Rough figures, taken from calculations and perturbed at random

At the approximate r2SCAN level, migration of interstitial Au in Y2O3 in Ia-3 (bixbyite, charge -1) shows a diffusion barrier (in all three dimensions) of 1.83 eV.